Sr0.5Pb0.5Ti0.25Ge0.75O3/NaSbO3 on KTaO3(001) | an ML model of a dielectric-dependent hybrid + SOC (remark: this method failed a lab check) | Ec(NaSbO3) - Ec(Sr0.5Pb0.5Ti0.25Ge0.75O3): -1.66 eV
K0.5Ag0.5NbO3/SrSn0.5Ti0.5O3 heterojunction grown on CaZr0.5Ge0.5O3(001) | an ML model of a dielectric-dependent hybrid + SOC (remark: this method failed a lab check) | Ec(SrSn0.5Ti0.5O3) - Ec(K0.5Ag0.5NbO3): 1.96 eV
β-(Al0.75Ga0.25)2O3/β-Al0.25In0.5Ga1.25O3 heterojunction grown on β-Al0.25In0.25Ga1.5O3(010) | an ML model of a dielectric-dependent hybrid + SOC (remark: this method failed a lab check) | Ec(β-Al0.25In0.5Ga1.25O3) - Ec(β-Al1.5Ga0.5O3): -1.67 eV
LaAl0.5Sc0.5O3/NaTa0.75Nb0.25O3 heterojunction grown on NaNbO3(001) | an ML model of a dielectric-dependent hybrid + SOC (remark: this method failed a lab check) | Ec(NaTa0.75Nb0.25O3) - Ec(LaAl0.5Sc0.5O3): -2.55 eV
β-Al0.75In0.5Ga0.75O3/β-Al0.75Ga1.25O3 on β-Al0.25Ga1.75O3(−201) | an ML model of a dielectric-dependent hybrid + SOC (remark: this method failed a lab check) | Ec(β-Al0.75Ga1.25O3) - Ec(β-Al0.75In0.5Ga0.75O3): 0.43 eV
AgNbO3/Ba0.5Sr0.5GeO3 heterojunction grown on SrTiO3(001) | an ML model of a dielectric-dependent hybrid + SOC (remark: this method failed a lab check) | Ec(Ba0.5Sr0.5GeO3) - Ec(AgNbO3): -1.22 eV
SrHfO3/KNbO3 heterojunction grown on La0.5Y0.5ScO3(001) | an ML model of a dielectric-dependent hybrid + SOC (remark: this method failed a lab check) | Ec(KNbO3) - Ec(SrHfO3): -3.00 eV
BaHf0.5Ge0.5O3/SrZrO3 on SrTiO3(001) | an ML model of a dielectric-dependent hybrid + SOC (remark: this method failed a lab check) | Ec(SrZrO3) - Ec(BaHf0.5Ge0.5O3): -0.72 eV
LaAl0.25Sc0.75O3/CaHfO3 heterojunction grown on PbSnO3(001) | an ML model of a dielectric-dependent hybrid + SOC (remark: this method failed a lab check) | Ec(CaHfO3) - Ec(LaAl0.25Sc0.75O3): -0.06 eV
BiGaO3/K0.5Ag0.5Ta0.75Nb0.25O3 on GdScO3(001) | an ML model of a dielectric-dependent hybrid + SOC (remark: this method failed a lab check) | Ec(K0.5Ag0.5Ta0.75Nb0.25O3) - Ec(BiGaO3): -0.42 eV
β-Al0.25In0.25Ga1.5O3/β-(Al0.375Ga0.625)2O3 heterojunction grown on β-Al0.75Ga1.25O3(−201) | an ML model of a dielectric-dependent hybrid + SOC (remark: this method failed a lab check) | Ec(β-Al0.75Ga1.25O3) - Ec(β-Al0.25In0.25Ga1.5O3): 0.54 eV
β-AlIn0.25Ga0.75O3/β-Al0.5In0.5GaO3 heterojunction grown on β-Ga2O3(−201) | an ML model of a dielectric-dependent hybrid + SOC (remark: this method failed a lab check) | Ec(β-Al0.5In0.5GaO3) - Ec(β-AlIn0.25Ga0.75O3): -0.53 eV